Machine-learning estimates, not calculations

## InAs(110) (F-43m)/KDyS2(10-14) (R-3m) stack
ML-estimated r2SCAN+rVV10 results
separation work: 0.5 J m-2

## Pm-3n V3Si(110) on P42/mnm SnO2(110)
ML-estimated r2SCAN+rVV10 results
remark: this method failed a lab check: work of separation
separation work: 3.6 J m-2

## Pm-3m ScAl3(110) on P4/nmm TaMoN(001)
ML-estimated r2SCAN+rVV10 results
separation work: 1.7 J m-2

## ScB12(111) (Fm-3m)/WS2(0001) (P6_3/mmc) stack
ML-estimated r2SCAN+rVV10 results
remark: this method failed a lab check: work of separation
separation work: 0.7 J m-2

## P2/c ScTaO4(010) on C2/m HgCdO2(11-1)
ML-estimated r2SCAN+rVV10 results
separation work: 1.2 J m-2

## Al(111) (Fm-3m)/KMnF3(111) (Pm-3m) stack
ML-estimated r2SCAN+rVV10 results
remark: this method failed a lab check: work of separation
separation work: 1.1 J m-2

## P63/mmc Ti(10-10) on P-3m1 Ta2C(01-11)
ML-estimated r2SCAN+rVV10 results
separation work: 4.5 J m-2

## Ru(10-11) (P6_3/mmc)/Cr3C(001) (Pnma) stack
ML-estimated r2SCAN+rVV10 results
separation work: 6.1 J m-2

## Fm-3m ThO2(111) on P213 RuSi(100)
ML-estimated r2SCAN+rVV10 results
separation work: 1.4 J m-2

## Nb3Ge(100) (Pm-3n)/WP2(010) (Cmc2_1) stack
ML-estimated r2SCAN+rVV10 results
separation work: 3.6 J m-2

## Ni5Ge3(100) (C2)/CuBS2(103) (I-42d) stack
ML-estimated r2SCAN+rVV10 results
remark: this method failed a lab check: work of separation
separation work: 1.7 J m-2

## MoGe2(001) (Pnma)/ZrO2(11-1) (P2_1/c) stack
ML-estimated r2SCAN+rVV10 results
remark: this method failed a lab check: work of separation
separation work: 1.5 J m-2

## LiZn(100) (Fd-3m)/SrPd5(10-10) (P6/mmm) stack
ML-estimated r2SCAN+rVV10 results
separation work: 3.2 J m-2

## Nb5Se4(110) (I4/m)/W2C(111) (Pbcn) stack
ML-estimated r2SCAN+rVV10 results
separation work: 2.6 J m-2

## Cmcm YGe3(010) on Pm-3m ScPt3(100)
ML-estimated r2SCAN+rVV10 results
separation work: 4 J m-2

## SnO(001)–AgMg(110) interface
ML-estimated r2SCAN+rVV10 results
remark: this method failed a lab check: a work of adhesion's change between two substrates
ideal work of separation (W_sep): 0.5 J m-2